ML-r2SCAN+rVV10 with HSE06 band edges gives a film of tetragonal Cu₂ZnSnSe₄(100) on hexagonal Li₃P(0001) a VBO (Cu₂ZnSnSe₄ relative to Li₃P) of -0.2 eV.

ML-r2SCAN+rVV10 with HSE06 band edges gives a film of cubic SrF₂(110) on TiO₂(100) [P4₂/mnm] a VBO (SrF₂ relative to TiO₂) of -1.8 eV.

ML-r2SCAN+rVV10 with HSE06 band edges predicts that a film of α-CaF₂(111) on rhombohedral MgPSe₃(0001) has a VBO (CaF₂ relative to MgPSe₃) of -3.0 eV.

ML-r2SCAN+rVV10 with HSE06 band edges predicts that a film of cubic GaN(111)A on cubic Ar(100) has a VBO (GaN relative to Ar) of 4.4 eV.

ML-r2SCAN+rVV10 with HSE06 band edges predicts that a film of trigonal SrMg₂Bi₂(0001) on tetragonal BaO₂(001) has a VBO (SrMg₂Bi₂ relative to BaO₂) of 3.1 eV.

ML-r2SCAN+rVV10 with HSE06 band edges gives a film of TiO₂(110) [P4₂/mnm] on orthorhombic PtO₂(100), coincidence cell 2 a VBO (TiO₂ relative to PtO₂) of -0.8 eV.

ML-r2SCAN+rVV10 with HSE06 band edges gives a film of tetragonal CuGaSe₂(101) on pyrochlore Gd₂Ti₂O₇(100) (remark: 4f levels left out) a VBO (CuGaSe₂ relative to Gd₂Ti₂O₇) of 2.8 eV.

ML-r2SCAN+rVV10 with HSE06 band edges predicts that a film of cubic SrTiO₃(110) on ilmenite-type CaSnO₃(10-14) has a VBO (SrTiO₃ relative to CaSnO₃) of 0.7 eV.

ML-r2SCAN+rVV10 with HSE06 band edges predicts that a film of monoclinic Y₂Si₂O₇(110) on cubic SiGe(110) has a VBO (Y₂Si₂O₇ relative to SiGe) of -4.4 eV.

ML-r2SCAN+rVV10 with HSE06 band edges gives Fddd BaAu2P4(111) on C2/c MgGeO3(110) a VBO (BaAu₂P₄ relative to MgGeO₃) of 3.9 eV.

ML-r2SCAN+rVV10 with HSE06 band edges gives a film of tetragonal BaTe₂(112) on cubic Si(110) a VBO (BaTe₂ relative to Si) of 0.0 eV.

ML-r2SCAN+rVV10 with HSE06 band edges predicts that a film of cubic ZnS(100) on rhombohedral KPrTe₂(10-14) (remark: 4f levels left out) has a VBO (ZnS relative to KPrTe₂) of -0.9 eV.

ML-r2SCAN+rVV10 with HSE06 band edges predicts that a film of monoclinic ZrS₃(001) on hexagonal WSe₂(0001) has a VBO (ZrS₃ relative to WSe₂) of -1.6 eV.

ML-r2SCAN+rVV10 with HSE06 band edges predicts that a film of cubic CsCl(100) on chalcopyrite MgGeP₂(001) has a VBO (CsCl relative to MgGeP₂) of -2.9 eV.

ML-r2SCAN+rVV10 with HSE06 band edges predicts that Fm-3m MgO(100) on Fm-3m MgS(100) has a VBO (MgO relative to MgS) of -1.3 eV.

ML-r2SCAN+rVV10 with HSE06 band edges gives a film of monoclinic V₂O₅(001) on hexagonal GaN(10-10), coincidence cell 2 a VBO (V₂O₅ relative to GaN) of -1.7 eV.